# Output of a DFT surrogate for possibly hypothetical materials (not first-principles results)

1. amorphous Si$_{0.52}$Al$_{0.28}$Y$_{0.2}$O$_{1.76}$: ML-r²SCAN+rVV10 (remark: a learned potential made the glass) dens. 3.12 g/cc
2. MoInLaO$_{6}$ [P$\bar{3}$1c]: ML-r²SCAN hole effective mass m$_{p}$* 3.5 m_0
3. Ir(001)/BaO-ended cubic perovskite-structured BaSnO$_{3}$(001) stack: ML-r²SCAN+rVV10 with HSE06 band edges n-type SBH -0.04 eV
4. BaAg4Ga [P-6m2], (11-21) surface: ML-r²SCAN γ$_{surf}$ 0.69 J/m^2